{"formula": "Si₀.₆₃B₀.₃₃La₀.₀₄O₀.₄₉N₀.₈₈ glass", "xc": "ML-r2SCAN+rVV10", "remark": "a learned potential made the glass", "gravimetric density [g/cm3]": 2.77}
{"formula": "non-crystalline Ti₄₃Zr₃₃Ta₂₄ (at.%)", "xc": "ML-r²SCAN", "remark": "a learned potential made the glass", "gravimetric density [g/cm3]": 7.97}
{"formula": "amorphous La53Si21Hf14Zr12 oxide", "xc": "ML-r2SCAN+rVV10", "remark": "a learned potential made the glass", "gravimetric density [g/cm3]": 5.94}
{"formula": "amorphous Ir78Ta9B13", "xc": "ML-r²SCAN", "remark": "a learned potential made the glass", "gravimetric density [g/cm3]": 16.04}
{"formula": "HfO₂–WO₃–La₂O₃ glass (51.3 mol% HfO₂, 46.2 mol% WO₃, 2.6 mol% La₂O₃)", "xc": "ML-r2SCAN+rVV10", "remark": "a learned potential made the glass", "gravimetric density [g/cm3]": 7.08}
{"formula": "La₂O₃–K₂O glass (51 mol% La₂O₃, 49 mol% K₂O)", "xc": "ML-r2SCAN+rVV10", "remark": "a learned potential made the glass", "gravimetric density [g/cm3]": 4.76}
{"formula": "Al₄₇Te₁₇Se₃₆ glass (at.%)", "xc": "ML-r2SCAN+rVV10", "remark": "a learned potential made the glass", "gravimetric density [g/cm3]": 4.04}
{"formula": "SiO₂–Al₂O₃–BaO glass (84.9 mol% SiO₂, 7.5 mol% Al₂O₃, 7.5 mol% BaO)", "xc": "ML-r2SCAN+rVV10", "remark": "a learned potential made the glass", "gravimetric density [g/cm3]": 2.56}
{"formula": "In₇Ge₃₈Te₅₅ glass (at.%)", "xc": "ML-r2SCAN+rVV10", "remark": "a learned potential made the glass", "gravimetric density [g/cm3]": 5.57}
{"formula": "amorphous Mo76Pb24 oxide", "xc": "ML-r2SCAN+rVV10", "remark": "a learned potential made the glass", "gravimetric density [g/cm3]": 5.64}
{"formula": "amorphous In43Te46Se11", "xc": "ML-r2SCAN+rVV10", "remark": "a learned potential made the glass", "gravimetric density [g/cm3]": 5.69}
{"formula": "amorphous Mo83Nb17 oxide", "xc": "ML-r2SCAN+rVV10", "remark": "a learned potential made the glass", "gravimetric density [g/cm3]": 4.46}